ML-r²SCAN gives amorphous Sn42Zn30In28 oxide (remark: a learned potential made the glass) a static k value of 15.
ML-r²SCAN gives melt-quenched amorphous indium zinc tin oxide (In₀.₆₁Zn₀.₃₂Sn₀.₀₇O₁.₃₇₅) (remark: a learned potential made the glass) a static k value of 15.
ML-r²SCAN gives melt-quenched amorphous NbSiWOx (Nb:Si:W = 81:11:8) (remark: a learned potential made the glass) a static k value of 18.
ML-r²SCAN predicts that melt-quenched amorphous In–Te–S (21 at.% In, 67 at.% Te and 12 at.% S) (remark: a learned potential made the glass) has a static k value of 30.
ML-r²SCAN predicts that amorphous Ta85Sr15 oxynitride with 26% N (remark: a learned potential made the glass) has a static k value of 21.
ML-r²SCAN predicts that melt-quenched amorphous Ge–As–Se–S (20 at.% Ge, 35 at.% As, 13 at.% Se and 32 at.% S) (remark: a learned potential made the glass) has a static k value of 10.
ML-r²SCAN gives melt-quenched amorphous NbHfSiOx (Nb:Hf:Si = 51:41:8) (remark: a learned potential made the glass) a static k value of 18.
ML-r²SCAN predicts that melt-quenched amorphous NbZrInOx (Nb:Zr:In = 44:30:26) (remark: a learned potential made the glass) has a static k value of 21.